Estimated by a model fitted to DFT

{"compound": "m-HfO₂", "system": "vacancy–barium defect pair (V_Hf–Ba_Hf)", "method": "ML-predicted HSE06", "E_bind (positive if bound) for Ba_Hf′′ + V_Hf′′′′ → (Ba_Hf–V_Hf)′′′′′′ [eV]": -0.52}
{"compound": "ZnO", "system": "fluorine interstitial migration, charge state +1", "method": "ML-predicted r2SCAN", "migration barrier [eV]": 1.37}
{"compound": "α-quartz SiO2", "space_group": "P3221", "system": "Hf on Si's site next to Li on Si's site", "method": "surrogate HSE06", "remark": "shallow levels aren't counted", "(-2/-3) thermodynamic transition level above the valence band edge [eV]": 4.51}
{"compound": "rutile TiO₂", "space_group": "P4₂/mnm, tetragonal", "system": "chlorine–niobium defect pair (Clᵢ–Nb_Ti)", "method": "estimated HSE06", "remark": "shallow levels aren't counted", "(+2/+1) thermodynamic transition level below the conduction band edge [eV]": 1.34}
{"compound": "cubic BAs", "space_group": "F-43m", "system": "Ag on B's site next to La on B's site", "method": "estimated HSE06", "E_bind (positive if bound) for Ag_B• + La_B× → (Ag_B–La_B)• [eV]": 0.39}
{"compound": "GaAs", "system": "nitrogen–aluminum defect pair (Nᵢ–Al_Ga)", "method": "surrogate HSE06", "remark": "shallow levels aren't counted", "(+1/0) thermodynamic transition level above the valence band edge [eV]": 0.28}
{"compound": "GaN", "system": "chlorine–arsenic defect pair (Cl_N–As_N)", "method": "estimated HSE06", "E_bind (positive if bound) for As_N× + Cl_N× → (As_N–Cl_N)× [eV]": 0.15}
{"compound": "β-Ga2O3", "space_group": "C2/m", "system": "C on Ga's site next to C on O's site", "method": "ML-estimated HSE06", "E_bind (positive if bound) for Fermi energy at mid-gap [eV]": 2.08}
{"compound": "ZnTe", "system": "palladium interstitial migration, charge state +1", "method": "ML-HSE06", "migration barrier [eV]": 0.26}
{"compound": "4H-SiC", "system": "niobium–carbon defect pair (Nb_C–C_Si)", "method": "ML-HSE06", "E_bind (positive if bound) for C_Si× + Nb_C•• → (C_Si–Nb_C)•• [eV]": 2.11}
{"compound": "Si", "system": "vacancy-mediated tungsten diffusion on the silicon sublattice, charge state +2", "method": "estimated r2SCAN", "migration barrier [eV]": 1.9}
{"compound": "cubic CaF₂", "system": "manganese–nitrogen defect pair (Mnᵢ–N_F)", "method": "estimated HSE06", "remark": "shallow levels aren't counted", "(-2/-3) thermodynamic transition level below the conduction band edge [eV]": 0.15}
{"compound": "zincblende Si₀.₅Ge₀.₅", "system": "magnesium–arsenic defect pair (Mg_Ge–As_Si), atomically ordered alloy", "method": "ML-predicted HSE06", "remark": "shallow levels aren't counted", "(+1/-1) thermodynamic transition level above the valence band edge [eV]": 0.05}
{"compound": "h-BN", "system": "silicon–iron defect pair (Si_B–Fe_B)", "method": "estimated HSE06", "E_bind (positive if bound) for Fe_B× + Si_B• → (Fe_B–Si_B)• [eV]": 0.32}
{"compound": "CuAu-I ordered In₀.₅Ga₀.₅As", "space_group": "P-4m2, tetragonal", "system": "scandium–iron defect pair (Sc_In–Fe_In), atomically ordered alloy", "method": "ML-HSE06", "E_bind (positive if bound) for Fermi energy at the valence band edge [eV]": 0.02}
{"compound": "rutile SnO₂", "system": "zinc–copper defect pair (Zn_Sn–Cu_Sn)", "method": "ML-predicted HSE06", "remark": "shallow levels aren't counted", "(+1/0) thermodynamic transition level above the valence band edge [eV]": 0.46}
{"compound": "2H-WSe₂", "space_group": "P6₃/mmc, hexagonal", "system": "nickel–oxygen defect pair (Niᵢ–O_Se)", "method": "ML-HSE06", "E_bind (positive if bound) for neutral defects [eV]": 0.14}
{"compound": "beta-Si₃N₄", "system": "iron–phosphorus defect pair (Feᵢ–P_Si)", "method": "surrogate HSE06", "remark": "shallow levels aren't counted", "donor ionization energy (+1/0) [eV]": 2.53}
{"compound": "bixbyite In2O3", "space_group": "Ia-3", "system": "interstitial Co next to interstitial Mn", "method": "estimated HSE06", "E_bind (positive if bound) for neutral defects [eV]": 0.3}
{"compound": "ordered ferroelectric Hf₀.₅Zr₀.₅O₂", "system": "chromium interstitial migration, charge state 0", "method": "ML-r2SCAN", "migration barrier [eV]": 1.87}
{"compound": "GeO2", "space_group": "P42/mnm", "system": "Fe migration by the vacancy mechanism, rutile, on Ge's site, paired with a vacancy of Ge, charge -5", "method": "ML-predicted r2SCAN", "migration barrier [eV]": 2.4}
{"compound": "rhombohedral LaAlO₃", "space_group": "R-3c, rhombohedral", "system": "yttrium–sodium defect pair (Y_Al–Na_La)", "method": "surrogate HSE06", "remark": "shallow levels aren't counted", "(-1/-2) thermodynamic transition level above the valence band edge [eV]": 0.75}
{"compound": "zinc-blende InP", "space_group": "F-43m", "system": "B on In's site next to Zr on In's site", "method": "ML-predicted HSE06", "E_bind (positive if bound) for Fermi energy at the valence band edge [eV]": -0.02}
{"compound": "AlN", "system": "carbon–lanthanum defect pair (Cᵢ–La_Al)", "method": "surrogate HSE06", "remark": "shallow levels aren't counted", "(+2/+1) thermodynamic transition level above the valence band edge [eV]": 1.76}